Surrogate-model predictions for possibly hypothetical materials (not calculations).

Calculations on the (110) surface of CsZnF3 (Pm-3m) (from the bulk band edges) with ML-HSE06 hybrid DFT yield an E_vac − E_VBM of 8.99 eV. Calculations on AlF6LiTl2(11-20) surface (R-3m) (from the bulk band edges) with ML-HSE06 hybrid DFT yield an E_vac − E_VBM of 7.97 eV. Calculations on the (001) surface of ZnTiO3 (Pnma) (from the bulk band edges) with ML-HSE06 hybrid DFT yield an E_vac − E_VBM of 7.54 eV. With ML-r2SCAN meta-GGA, we obtain for the (001) surface of CsCaAsO4 (P21/m) (from the bulk band edges) an E_vac − E_VBM of 4.87 eV. Calculations on the (112) surface of LaNiO3 (P-1) (from the bulk band edges) with ML-HSE06 hybrid DFT yield an E_vac − E_VBM of 6.52 eV. With ML-HSE06 hybrid DFT, we obtain for Ag2GeSnTe4(010) surface (P-1) (from the bulk band edges) an E_vac − E_VBM of 5.03 eV. Calculations on F4MgSr(112) surface (I41/a) (from the bulk band edges) with ML-r2SCAN+U yield an E_vac − E_VBM of 9.26 eV. With ML-r2SCAN meta-GGA, we obtain for Al2O7Si2(31-1) surface (C2/c) (from the bulk band edges) an E_vac − E_VBM of 8.28 eV. With ML-HSE06 hybrid DFT, we obtain for F4MoOSr(110) surface (Pbcm) (from the bulk band edges) an E_vac − E_VBM of 5.71 eV. Calculations on F8MnSnTl2(111) surface (P-1) (from the bulk band edges) with ML-HSE06 hybrid DFT yield an E_vac − E_VBM of 6.54 eV. With ML-r2SCAN meta-GGA, we obtain for Na2O6SnTe(11-21) surface (P3m1) (from the bulk band edges) an E_vac − E_VBM of 6.98 eV. Calculations on the (001) surface of Lu2Hg(SeO4)2(TeO3)2 (P-1) (from the bulk band edges) with ML-r2SCAN meta-GGA yield an E_vac − E_VBM of 7.13 eV. With ML-r2SCAN+rVV10, we obtain for the (101) surface of MgHg3Se4 (P-421c) (from the bulk band edges) an E_vac − E_VBM of 5.82 eV. Calculations on CdGeS4Tl2(102) surface (I-42m) (from the bulk band edges) with ML-r2SCAN+rVV10 yield an E_vac − E_VBM of 5.07 eV. With ML-HSE06 hybrid DFT, we obtain for Au3GaSe6(100) surface (Pna21) (from the bulk band edges) an E_vac − E_VBM of 5.97 eV. Calculations on the (010) surface of Bi3LaS6 (Cmc21) (from the bulk band edges) with ML-r2SCAN+rVV10 yield an E_vac − E_VBM of 6.20 eV. With ML-HSE06 hybrid DFT, we obtain for DyGaO3(110) surface (Pnma) (from the bulk band edges) (remark: 4f levels left out) an E_vac − E_VBM of 7.82 eV. With ML-r2SCAN+rVV10, we obtain for BMg3Sb3(10-10) surface (P63/m) (from the bulk band edges) an E_vac − E_VBM of 4.67 eV. With ML-r2SCAN meta-GGA, we obtain for Ba2O4Ti(001) surface (I4/mmm) (from the bulk band edges) an E_vac − E_VBM of 3.32 eV. Calculations on the (001) surface of Li2MgSiTe4 (I-42m) (from the bulk band edges) with ML-r2SCAN+rVV10 yield an E_vac − E_VBM of 4.75 eV. With ML-r2SCAN meta-GGA, we obtain for Al4S7Sn(110) surface (Pmn21) (from the bulk band edges) an E_vac − E_VBM of 6.50 eV. With ML-r2SCAN meta-GGA, we obtain for Na3PS4(210) surface (Pnma) (from the bulk band edges) an E_vac − E_VBM of 5.21 eV. Calculations on Li2MnN2(01-14) surface (P-3m1) (from the bulk band edges) with ML-r2SCAN meta-GGA yield an E_vac − E_VBM of 3.44 eV. With ML-r2SCAN meta-GGA, we obtain for F11H2RbTi2(001) surface (P-1) (from the bulk band edges) an E_vac − E_VBM of 10.10 eV.